{"compound": "Ba₃Ag₂In₄", "space_group": "C2/m", "method": "ML-DFT (r2SCAN)", "estimated band gap with spin-orbit coupling [eV]": 0.00}
{"compound": "Ca2AuP", "space_group": "P21/m", "method": "ML-r2SCAN+rVV10", "estimated band gap with spin-orbit coupling [eV]": 0.57}
{"compound": "Y₆Ag₅In", "space_group": "Cmmm", "method": "ML-DFT (r2SCAN)", "estimated band gap with spin-orbit coupling [eV]": 0.00}
{"compound": "Pr2CuMnO6", "space_group": "P21/c", "method": "ML-DFT (r2SCAN)", "remark": "4f levels left out", "estimated band gap with spin-orbit coupling [eV]": 0.49}
{"compound": "Tl₄CdV₅O₁₅Br", "space_group": "P4", "method": "ML-hybrid DFT (HSE06)", "estimated band gap with spin-orbit coupling [eV]": 2.93}
{"compound": "In3GeBi", "space_group": "C2/m", "method": "ML-r2SCAN+rVV10", "estimated band gap with spin-orbit coupling [eV]": 0.00}
{"compound": "Sr2InRh2Pt7", "space_group": "R-3m", "method": "ML-DFT (r2SCAN)", "estimated band gap with spin-orbit coupling [eV]": 0.00}
{"compound": "ZnCdGa4Te4Se4", "space_group": "I-4", "method": "ML-r2SCAN+rVV10", "estimated band gap with spin-orbit coupling [eV]": 1.43}
{"compound": "AgICl₄", "space_group": "C2/c", "method": "ML-hybrid DFT (HSE06)", "estimated band gap with spin-orbit coupling [eV]": 2.75}
{"compound": "Si₁₂H₁₁FTa₄O₂", "space_group": "P1̄", "method": "ML-hybrid DFT (HSE06)", "estimated band gap with spin-orbit coupling [eV]": 1.48}
{"compound": "AgAlSiTe₄", "space_group": "I4̄", "method": "ML-hybrid DFT (HSE06)", "estimated band gap with spin-orbit coupling [eV]": 1.64}
{"compound": "Tl₂Be₃Br₈", "space_group": "C2/m", "method": "ML-r2SCAN+rVV10", "estimated band gap with spin-orbit coupling [eV]": 4.03}
{"compound": "antimonyl iodide", "space_group": "P2₁/c", "method": "ML-DFT (r2SCAN)", "estimated band gap with spin-orbit coupling [eV]": 2.23}
{"compound": "PbAl₄O₇", "space_group": "C2/c", "method": "ML-hybrid DFT (HSE06)", "estimated band gap with spin-orbit coupling [eV]": 4.57}
{"compound": "CsBiSiO₄", "space_group": "P2₁/m", "method": "ML-DFT (r2SCAN)", "estimated band gap with spin-orbit coupling [eV]": 3.60}
{"compound": "HfAu₄Sn₅", "space_group": "P4/mmm", "method": "ML-DFT (r2SCAN)", "estimated band gap with spin-orbit coupling [eV]": 0.00}
{"compound": "francium oxide", "space_group": "Pnma", "method": "ML-hybrid DFT (HSE06)", "estimated band gap with spin-orbit coupling [eV]": 1.89}
{"compound": "Zn₅Sb₆Mo₄Pt₅O₃₀", "space_group": "C2", "method": "ML-DFT (r2SCAN)", "estimated band gap with spin-orbit coupling [eV]": 1.11}
{"compound": "LaZnSn", "space_group": "P63/mmc", "method": "ML-hybrid DFT (HSE06)", "estimated band gap with spin-orbit coupling [eV]": 0.00}
{"compound": "NpCl₄F", "space_group": "I4/m", "method": "ML-r2SCAN+rVV10", "estimated band gap with spin-orbit coupling [eV]": 0.96}
{"compound": "AgTi2F12", "space_group": "P-1", "method": "ML-r2SCAN+rVV10", "estimated band gap with spin-orbit coupling [eV]": 0.95}
{"compound": "O₁₀H₁₀CoI", "space_group": "Cmcm", "method": "ML-hybrid DFT (HSE06)", "estimated band gap with spin-orbit coupling [eV]": 3.77}
{"compound": "LuIn₃O₆", "space_group": "R3̄", "method": "ML-r2SCANh", "estimated band gap with spin-orbit coupling [eV]": 3.16}
{"compound": "strontium disulfate", "space_group": "Cm", "method": "ML-hybrid DFT (HSE06)", "estimated band gap with spin-orbit coupling [eV]": 7.33}